Estimates for ideal, clean interfaces

compound	functional	remark	work of separation [J/m²]
Th(100)/RbBr(100) stack	ML-estimated r²SCAN+rVV10	this method failed a lab check: work of separation	0.41
Sr₃GeO(001)/CsAu(110) stack	ML-estimated r²SCAN+rVV10	-	0.66
P42/n Nb3Si(100) on Pm-3n Nb3Pt(100)	ML-estimated r²SCAN+rVV10	-	4.9
Cmc21 Si2N2O(110) on Pcca BiGaO3(100)	ML-estimated r²SCAN+rVV10	-	2.49
Zr(101̄0)/Nb₂C(100) stack	ML-estimated r²SCAN+rVV10	-	5.48
R-3 CrCl3(0001) on Fd-3m MgAl2O4(111)	ML-estimated r²SCAN+rVV10	-	0.49
Na₄OI₂(001)/cubic C(111) stack	ML-estimated r²SCAN+rVV10	-	0.38
Tm(0001)/CdTe(111)B stack	ML-estimated r²SCAN+rVV10	this method failed a lab check: work of separation	2.1
V₃S(101)/PrCd(111) stack	ML-estimated r²SCAN+rVV10	-	2.53
ScGe(001)/CaI₂(0001) stack	ML-estimated r²SCAN+rVV10	this method failed a lab check: work of separation	0.29
LaZn₅(112̄1)/TaSi₂(101̄1) stack	ML-estimated r²SCAN+rVV10	-	2.64
PtSn(101̄0)/BaAg₅(101̄0) stack	ML-estimated r²SCAN+rVV10	-	1.53
Cmcm V2B3(010) on Pm-3m TiIr3(100)	ML-estimated r²SCAN+rVV10	-	5.62
NbTe₂(201̄)/HoMg(100) stack	ML-estimated r²SCAN+rVV10	-	2.01
KLaTe₂(112̄0)/BiOBr(001) stack	ML-estimated r²SCAN+rVV10	-	0.29
LaMg(100)/YMg(110) stack	ML-estimated r²SCAN+rVV10	-	1.52